Estimates, from a fitted model

Table. ML-estimated formation enthalpy [eV/atom].
ThGe2 | -0.62
K₂Np₂SeS₅ | -1.63
Pbcm UTeS₅ | -0.77
PaH₅ | -0.27
Pm3̄m PuCo | -0.24
U2GeH4O10 | -2.24
ThTe2 | -1.40
SrPuO₃ | -3.45
PrU₂ | 0.01
UEuTe₄ | -1.16
ThCo₃ | -0.20
Ga₂.₉₆Th₀.₀₄Co₅O₁₂ | -1.70
Cs₂NaAcCl₆ | -2.52
Ho₆UO₁₂ | -3.86
Y2.85Fe5Th0.15O12 | -2.60
Na8UV6Ge2C8 | -0.22